Estimated by a model fitted to DFT

Compound & Theory & Ideal work of separation [J/m2] \\
\hline
Mg3Sb2(10-11) (P-3m1) deposited on BeO2H2(101) (P2_12_12_1) & estimated r2SCAN+rVV10 & 0.51 \\
CdTe(111)A (F-43m) deposited on Na2S(111) (Fm-3m) & estimated r2SCAN+rVV10 & 0.65 \\
ZrS2(0001) (P-3m1) deposited on Cd2GeAs4(100) (Pnma) & estimated r2SCAN+rVV10 & 0.4 \\
Cu2SnTe3(010) (Imm2) deposited on Ni3Si(111) (Pm-3m) & estimated r2SCAN+rVV10 & 1.67 \\